Output of a DFT surrogate for materials that may not exist

With ML-r²SCAN+rVV10 with HSE06 band edges, we obtain for Nb(110) on Nb2O5(111) (B-type pentoxide structure) an electron barrier of 0.29 eV.
Calculations on Pb (111) in contact with rock salt-type NaF (001) with ML-r²SCAN+rVV10 with HSE06 band edges yield an electron barrier of 3.89 eV.
With ML-r²SCAN+rVV10 with HSE06 band edges, we obtain for Mo (110) in contact with fluorite-type CaF2 (110) an electron barrier of 3.45 eV.
Calculations on Co (0001) in contact with In2O3 (0001) (corundum type) with ML-r²SCAN+rVV10 with HSE06 band edges yield an electron barrier of -0.25 eV.
Calculations on Bi (0001) in contact with wurtzite-type BeO (10−10) with ML-r²SCAN+rVV10 with HSE06 band edges yield an electron barrier of 5.29 eV.
Calculations on Ni (001) in contact with rhombohedral perovskite-type LaAlO3 (10−14) with ML-r²SCAN+rVV10 with HSE06 band edges yield an electron barrier of 1.62 eV.
With ML-r²SCAN+rVV10 with HSE06 band edges, we obtain for Ta (110) in contact with rhombohedral perovskite-type LaAlO3 (11−20) an electron barrier of 1.14 eV.
With ML-r²SCAN+rVV10 with HSE06 band edges, we obtain for Co(0001) on LaInO3(001) (orthorhombic perovskite structure) an electron barrier of 1.38 eV.
With ML-r²SCAN+rVV10 with HSE06 band edges, we obtain for V (110) in contact with fluorite-type ThO2 (110) an electron barrier of 1.63 eV.
With ML-r²SCAN+rVV10 with HSE06 band edges, we obtain for Sb(0001) on Al2O3(01−12) (corundum structure) an electron barrier of 4.69 eV.
Calculations on Ag (111) in contact with trigonal boria-type B2O3 (01−11) with ML-r²SCAN+rVV10 with HSE06 band edges yield an electron barrier of 2.96 eV.
Calculations on AgMg (110) in contact with BaO-ended cubic perovskite-type BaZrO3 (001) with ML-r²SCAN+rVV10 with HSE06 band edges yield an electron barrier of 1.34 eV.
With ML-r²SCAN+rVV10 with HSE06 band edges, we obtain for RuAl (110) in contact with thortveitite-type Y2Si2O7 (110) an electron barrier of 2.42 eV.
Calculations on CuPd(110) on YVO4(100) (zircon structure) with ML-r²SCAN+rVV10 with HSE06 band edges yield an electron barrier of 0.57 eV.
With ML-r²SCAN+rVV10 with HSE06 band edges, we obtain for Na(110) on BN(0001) (layered boron nitride structure) an electron barrier of 1.53 eV.
With ML-r²SCAN+rVV10 with HSE06 band edges, we obtain for Ti (0001) in contact with lithium niobate-type LiNbO3 (11−20) an electron barrier of 0.69 eV.
Calculations on Zn (0001) in contact with B-type pentoxide-type Ta2O5 (111) with ML-r²SCAN+rVV10 with HSE06 band edges yield an electron barrier of 0.82 eV.
Calculations on Ag (111) in contact with valentinite-type Sb2O3 (100) with ML-r²SCAN+rVV10 with HSE06 band edges yield an electron barrier of 1.05 eV.
Calculations on Rh (111) in contact with ZrO2 (210) (polar orthorhombic hafnia type) with ML-r²SCAN+rVV10 with HSE06 band edges yield an electron barrier of 2.53 eV.
With ML-r²SCAN+rVV10 with HSE06 band edges, we obtain for Ta (110) in contact with fluorite-type SrF2 (110) an electron barrier of 2.50 eV.
Calculations on Ir (111) in contact with rutile-type MgF2 (110) with ML-r²SCAN+rVV10 with HSE06 band edges yield an electron barrier of 3.59 eV.
With ML-r²SCAN+rVV10 with HSE06 band edges, we obtain for CuAu (101) in contact with Sr-ended orthorhombic perovskite-type SrZrO3 (101) an electron barrier of 2.33 eV.
With ML-r²SCAN+rVV10 with HSE06 band edges, we obtain for Sr (001) in contact with fluorite-type CaF2 (110) an electron barrier of 1.69 eV.
With ML-r²SCAN+rVV10 with HSE06 band edges, we obtain for Pb (111) in contact with Si3N4 (10−10) (β-silicon nitride type) an electron barrier of 3.60 eV.
Calculations on CuZn (110) in contact with Si3N4 (10−10) (β-silicon nitride type) with ML-r²SCAN+rVV10 with HSE06 band edges yield an electron barrier of 3.57 eV.
With ML-r²SCAN+rVV10 with HSE06 band edges, we obtain for Pb (111) in contact with Zr-ended orthorhombic perovskite-type CaZrO3 (010) an electron barrier of 2.15 eV.
With ML-r²SCAN+rVV10 with HSE06 band edges, we obtain for Tl (0001) in contact with pseudobrookite-type Ta3N5 (011) an electron barrier of 0.00 eV.
With ML-r²SCAN+rVV10 with HSE06 band edges, we obtain for Pb (111) in contact with rock salt-type KCl (110) an electron barrier of 2.77 eV.
Calculations on Sc (0001) in contact with scheelite-type HfGeO4 (001) with ML-r²SCAN+rVV10 with HSE06 band edges yield an electron barrier of 1.54 eV.
With ML-r²SCAN+rVV10 with HSE06 band edges, we obtain for Co(0001) on ZnWO4(010) (wolframite structure) an electron barrier of 0.58 eV.
With ML-r²SCAN+rVV10 with HSE06 band edges, we obtain for Ag (111) in contact with SiO2 (111) (α-cristobalite type) an electron barrier of 4.79 eV.
Calculations on Zn (0001) in contact with monoclinic tungsten trioxide-type WO3 (001) with ML-r²SCAN+rVV10 with HSE06 band edges yield an electron barrier of 0.33 eV.